Surrogate-model predictions

According to estimated r2SCAN+rVV10, Pm-3m YAg(100) on I4/mcm Mo5Ge3(100) has a work of separation per unit area of 3 J/m2.
According to estimated r2SCAN+rVV10, a copper(110)/trigonal silica(01-11) stack (remark: this method failed a lab check: work of separation) has a work of separation per unit area of 1.5 J/m2.
According to estimated r2SCAN+rVV10, Pm-3m LaPd3(100) on F-43m GaAs(110) (remark: this method failed a lab check: work of separation) has a work of separation per unit area of 2 J/m2.
At the estimated r2SCAN+rVV10 level, Cmcm VB(010) on R-3m RbLuSe2(10-14) (remark: this method failed a lab check: work of separation) shows a work of separation per unit area of 1.2 J/m2.
According to estimated r2SCAN+rVV10, a ruthenium aluminide (110)/ZrNi3(10-10) stack has a work of separation per unit area of 4.6 J/m2.
According to estimated r2SCAN+rVV10, a PrMg2(111)/tin telluride (100) stack (remark: this method failed a lab check: work of separation) has a work of separation per unit area of 1.8 J/m2.
At the estimated r2SCAN+rVV10 level, a tantalum tetratelluride (110)/cubic zinc sulfide (110) stack (remark: this method failed a lab check: work of separation) shows a work of separation per unit area of 0.2 J/m2.
According to estimated r2SCAN+rVV10, a Ti3B4(001)/SmRh(100) stack has a work of separation per unit area of 4.2 J/m2.